Compound; Space group; Theory; Electron work function [eV]
Ba₂Pt₂Ag(112); Immm; ML-r2SCAN; 2.55